Surrogate-model predictions

TiN(100) [Fm-3m]/Sr4P2O(110) [I4/mmm] was studied in ML-estimated r2SCAN+rVV10 (remark: this method failed a lab check: work of separation), where its work of separation equals 0.5 J/m2. Within ML-estimated r2SCAN+rVV10, TaS2(0001) [P63/mmc]/RbLaO2(0001) [R-3m] (remark: this method failed a lab check: work of separation) is found to have a work of separation of 0.5 J/m2. Within ML-estimated r2SCAN+rVV10, NbB2(10-11) [P6/mmm]/HfSi(110) [Pnma] is found to have a work of separation of 2.8 J/m2. Within ML-estimated r2SCAN+rVV10, Co(100) [Fm-3m]/HfGe2(001) [Cmcm] is found to have a work of separation of 3.7 J/m2. Ti3O(10-10) [P-31c]/Na3Sb(0001) [P63/mmc] was studied in ML-estimated r2SCAN+rVV10 (remark: this method failed a lab check: work of separation), where its work of separation equals 1.1 J/m2. P21/m HfSe3(001) on P63mc GaN(11-20) was studied in ML-estimated r2SCAN+rVV10, where its work of separation equals 0.4 J/m2. Ir2Si(010) [Pnma]/Cu2HgGeS4(110) [I-42m] was studied in ML-estimated r2SCAN+rVV10 (remark: this method failed a lab check: work of separation), where its work of separation equals 1.8 J/m2. Ag(110) [Fm-3m]/Ru5Si3(010) [Pbam] was studied in ML-estimated r2SCAN+rVV10, where its work of separation equals 2.9 J/m2. Within ML-estimated r2SCAN+rVV10, I4/mcm Zr2Si(211) on I4/mmm In(101) is found to have a work of separation of 2.2 J/m2. In2O3(0001) (corundum type) covered by La(001) was studied in ML-estimated r2SCAN+rVV10 (remark: this method failed a lab check: a work of adhesion's change between two substrates), where its work of separation equals 3.2 J/m2. Al(111) on YF3(111) (β-YF3 structure) was studied in ML-estimated r2SCAN+rVV10 (remark: this method failed a lab check: a work of adhesion's change between two substrates), where its work of separation equals 0.5 J/m2. Within ML-estimated r2SCAN+rVV10, Fm-3m TbAs(100) on P63/mmc InGaO3(11-20) (remark: this method failed a lab check: work of separation) is found to have a work of separation of 1.8 J/m2.